Estimates, from a fitted model

Columns: ML-estimated enthalpy of formation [eV/at.]; ML-estimated Young's modulus [GPa]; ML-estimated volume modulus [GPa]; ML-estimated Debye temperature [K]
Co2NbP (Fm-3m) | -0.65 247 220 393
BiClSe | -0.67 32.3 30 149
B5FeO10Y | -2.77 222 180 747
La2O10RbTi2V | -3.27 133 100 418
KMn3N | -0.29 119 74 367
Li2BiBr5 | -1.22 22.3 17 154
NaH0.48F0.52 | -1.63 53 31 469
NaBCF5.88Pd0.12 | -2.47 17.2 14 237